Surrogate-model predictions for possibly hypothetical materials

At the ML-r2SCAN+rVV10 level, CuAg₂Bi (space group P6₃cm) shows an estimated VBM–CBM gap of 0.00 eV.

According to ML-r²SCAN, Zn2O (space group C2/m) has an estimated VBM–CBM gap of 0.00 eV.

At the ML-r²SCAN level, Ag₉Au₂Sn (space group P4/mmm) shows an estimated VBM–CBM gap of 0.00 eV.

According to ML-r²SCAN, CuAl₃O₆ (space group R3) has an estimated VBM–CBM gap of 1.42 eV.

At the ML-r²SCAN level, AlYAg₂ (space group C2) shows an estimated VBM–CBM gap of 0.00 eV.

According to ML-r²SCAN, ScAgBi₂ (space group I4/mmm) has an estimated VBM–CBM gap of 0.00 eV.

According to ML-r²SCAN, Sc₅SbTe (space group P4/mmm) has an estimated VBM–CBM gap of 0.00 eV.

At the ML-r²SCAN level, HfZr₁₃Se₇ (space group P3) shows an estimated VBM–CBM gap of 0.00 eV.

At the ML-r²SCAN level, Li₂In₂Te₃ (space group P6/mmm) shows an estimated VBM–CBM gap of 0.70 eV.

At the ML-r2SCAN+U level, Ca₇Ni₁₂MoO₃₂ (space group P1) shows an estimated VBM–CBM gap of 0.79 eV.

At the ML-r²SCAN level, NiPd₂As₉ (space group P4/mmm) shows an estimated VBM–CBM gap of 0.00 eV.

At the ML-r²SCAN level, CaP₂N₄ (space group P2₁) shows an estimated VBM–CBM gap of 4.48 eV.

According to ML-r²SCAN, YNiZn₄ (space group P6̄m2) has an estimated VBM–CBM gap of 0.00 eV.

At the ML-r²SCAN level, MgCd₂Se₃ (space group Cmc2₁) shows an estimated VBM–CBM gap of 1.83 eV.

At the ML-r²SCAN level, Sr₃TiCo₂Ni₈P₈ (space group Immm) shows an estimated VBM–CBM gap of 0.00 eV.

According to ML-r²SCAN, Ca(BF₄)₂ (space group C2/c) has an estimated VBM–CBM gap of 7.71 eV.